All results below come from a machine-learned surrogate that estimates what the named method would give; none is a calculation or measurement. Some random noise has been added.

In this work, the segregation energy (best interface site versus semiconductor bulk, negative values favour pile-up) for an extra W atom between lattice sites at an interface site in the Nb3Ir (relaxed from COD 4124664)/Si(111) stack (remark: an idealized interface) at the estimated r2SCAN level is -2.3 eV.
As for a single Na interstitial at the ZrSi2/Ge(001) interface (remark: an idealized interface), the best-site segregation energy (interface minus semiconductor interior) with estimated r2SCAN comes out at -1.5 eV.
The estimated r2SCAN data give the segregation energy per dopant atom for the In-on-Si substitution at an interface site in the K (bcc)/Si(111) stack (remark: an idealized interface) as -1.31 eV.
With the estimated r2SCAN functional, the energy of segregation (dopant at the optimal interface site minus dopant in the semiconductor) for the Nb5Si3/Ge(111) interface with the Zr interstitial (remark: an idealized interface) works out to -2.7 eV.
The estimated r2SCAN prediction for the energy of segregation (dopant at the optimal interface site minus dopant in the semiconductor) of an interstitial Mn atom at the plane of contact between Sc and SiGe(001) (remark: an idealized interface) is -1.49 eV.
We consider interstitial B at the boundary between Ge(111) and a film of La5Si3 (remark: an idealized interface), for which the estimated r2SCAN dopant segregation energy (positive if the dopant prefers the semiconductor interior to every interface site) is about -4.36 eV.
With the estimated r2SCAN functional, the interface segregation energy for an extra Mn atom between lattice sites at the boundary between Si(001) and a film of V3Ge (remark: an idealized interface) works out to about -2.90 eV.
What does estimated r2SCAN give for the dopant segregation energy (best interface site relative to the semiconductor interior, negative if the interface is preferred) of Sc on SiGe(110) with Sc at an interstitial site at the interface (remark: an idealized interface)? -2.6 eV.
This section concerns the Al_Si substitutional defect at the junction of PtTe2 and Si(110) (remark: an idealized interface), whose bulk-to-interface transfer energy (dopant energy at the best interface site minus that in the semiconductor) in estimated r2SCAN is -1.66 eV.
The short answer is that the estimated r2SCAN bulk-to-interface segregation energy for an interface between V3Ge and Si(001) containing Au at an interstitial site (remark: an idealized interface) is -3.30 eV.
In this work, the segregation energy (negative when the best interface site is more stable than a site inside the semiconductor) for one N atom in an interstitial position placed at the Sc3RuC4-on-Si(110) interface (remark: an idealized interface) at the estimated r2SCAN level is about -3.28 eV.
The predicted segregation energy (final minus initial energy as the dopant leaves the semiconductor interior for the best interface site) for an interstitial S atom at the interface that SiGe(110) forms with YPb2 (relaxed from COD 1523371) (remark: an idealized interface), using estimated r2SCAN, is about -3.4 eV.
The value we adopt for the estimated r2SCAN segregation energy per dopant atom of a single Ta interstitial at the interface between TaMoN and Si(001) (remark: an idealized interface) is -3.1 eV.
[estimated r2SCAN] The dopant segregation energy for a single Hf interstitial sitting between the PtGe2 film and the Ge(001) surface (remark: an idealized interface) is -3.7 eV.
The best-site segregation energy obtained with estimated r2SCAN for one vanadium atom in an interstitial position placed at the amorphous In0.8Nb0.2O1.7-on-Si(001) interface (remark: an idealized interface; a learned potential made the glass) is -0.88 eV.
Entry for As occupying one Si site at the interface that SiGe(001) forms with Pd3Pb (remark: an idealized interface): estimated r2SCAN minimum segregation energy (interface minus semiconductor interior, at the most favourable site) = -1.2 eV.
Turning to the Mo_i defect at the SiGe(001) face beneath a layer of IrSi (remark: an idealized interface), the estimated r2SCAN energy of segregation (dopant at the optimal interface site minus dopant in the semiconductor) amounts to -1.8 eV.
